ML estimates for known or invented materials

Pm-3m NiAl(110) on P-1 Ca2V2O7(101) | ML-r²SCAN+rVV10 (remark: this method failed a lab check) | interface separation energy 0.8 J/m2
HfW2 (110) [Fd-3m] grown on Ga2O3 (01-12) [R-3c], fit 2 | ML-r²SCAN+rVV10 (remark: this method failed a lab check) | interface separation energy 3.3 J/m2
LaPd3 (100) [Pm-3m] grown on YB12 (111) [Fm-3m] | ML-r²SCAN+rVV10 (remark: this method failed a lab check) | interface separation energy 4.5 J/m2
In (001) [I4/mmm] grown on LaCuO2 (11-20) [R-3m] | ML-r²SCAN+rVV10 (remark: this method failed a lab check) | interface separation energy 0.7 J/m2
Cs (110) [Im-3m] grown on La2O3 (0001) [P-3m1] | ML-r²SCAN+rVV10 (remark: this method failed a lab check) | interface separation energy 0.2 J/m2
VN (100) [Fm-3m] grown on MgCl2 (0001) [P-3m1] | ML-r²SCAN+rVV10 (remark: this method failed a lab check) | interface separation energy 0.3 J/m2
SrTl (111) [Pm-3m] grown on Au (111) [Fm-3m] | ML-r²SCAN+rVV10 (remark: this method failed a lab check) | interface separation energy 2.0 J/m2
Ho (10-10) [P63/mmc] grown on HfO2 (210) [Pca21] | ML-r²SCAN+rVV10 (remark: this method failed a lab check) | interface separation energy 2.3 J/m2
I-42m Zr3GeO8(101) on I4/mmm Ba3In2O6(001) | ML-r²SCAN+rVV10 (remark: this method failed a lab check) | interface separation energy 1.8 J/m2
Li (110) [Im-3m] grown on CrSb (10-11) [P63/mmc], fit 4 | ML-r²SCAN+rVV10 (remark: this method failed a lab check) | interface separation energy 1.9 J/m2
ThP (100) [Fm-3m] grown on HfGeO4 (001) [I41/a] | ML-r²SCAN+rVV10 (remark: this method failed a lab check) | interface separation energy 1.5 J/m2
P21/m TaSe3(001) on Pm-3m CsPbCl3(110) | ML-r²SCAN+rVV10 (remark: this method failed a lab check) | interface separation energy 0.2 J/m2
ZnS (110) [F-43m] grown on TaNi2 (001) [I4/mmm], fit 3 | ML-r²SCAN+rVV10 (remark: this method failed a lab check) | interface separation energy 2.0 J/m2
MoS2 (0001) [R3m] grown on Ag3PS4 (100) [Pmn21], fit 3 | ML-r²SCAN+rVV10 (remark: this method failed a lab check) | interface separation energy 0.3 J/m2
RbI (100) [Fm-3m] grown on CuScO2 (11-20) [P63/mmc] | ML-r²SCAN+rVV10 (remark: this method failed a lab check) | interface separation energy 0.5 J/m2
NbIr (110) [P4/mmm] grown on LaAlO3 (01-12) [R-3c] | ML-r²SCAN+rVV10 (remark: this method failed a lab check) | interface separation energy 2.0 J/m2
SrRuO3 (010) [Pnma] grown on Ba2PbO4 (001) [I4/mmm] | ML-r²SCAN+rVV10 (remark: this method failed a lab check) | interface separation energy 2.9 J/m2
ZnS (110) [F-43m] grown on YScO3 (001) [Pnma] | ML-r²SCAN+rVV10 (remark: this method failed a lab check) | interface separation energy 1.5 J/m2
SbI3 (01-12) [R-3] grown on CsF (100) [Fm-3m] | ML-r²SCAN+rVV10 (remark: this method failed a lab check) | interface separation energy 0.1 J/m2
ZrRu (110) [Pm-3m] grown on YPtSb (100) [F-43m] | ML-r²SCAN+rVV10 (remark: this method failed a lab check) | interface separation energy 2.7 J/m2
GaAs (111)B [F-43m] grown on Sr2ZnN2 (001) [I4/mmm], fit 2 | ML-r²SCAN+rVV10 (remark: this method failed a lab check) | interface separation energy 1.3 J/m2
Pnma LaAsTe(001) on Pm-3m SrZrO3(110) | ML-r²SCAN+rVV10 (remark: this method failed a lab check) | interface separation energy 1.2 J/m2
Fd-3m MgRh2O4(110) on C2/m AlNbO4(20-1) | ML-r²SCAN+rVV10 (remark: this method failed a lab check) | interface separation energy 1.7 J/m2
Ag (111) [Fm-3m] grown on ZrGe2 (021) [Cmcm] | ML-r²SCAN+rVV10 (remark: this method failed a lab check) | interface separation energy 1.8 J/m2